# Learned estimates of DFT results for real and hypothetical materials (not simulated directly)

The (021) surface plane of orthorhombic LaI3 in Cmcm, No. 63 was studied in ML-r2SCAN+rVV10, where its estimated band gap energy at the crystal face equals 2.13 eV. Within ML-r2SCAN+U, the (100) surface plane of tetragonal BaNb2O6 in P4_2/mnm, No. 136 is found to have an estimated band gap energy at the crystal face of 2.38 eV. Within ML-r2SCAN+rVV10, the (010) surface of AgAlCOCl4 in P-1 is found to have an estimated band gap energy at the crystal face of 4.23 eV. The (001) surface of RbHoW2O8 in C2/c was studied in ML-r2SCAN meta-GGA (remark: 4f levels left out), where its estimated band gap energy at the crystal face equals 3.59 eV.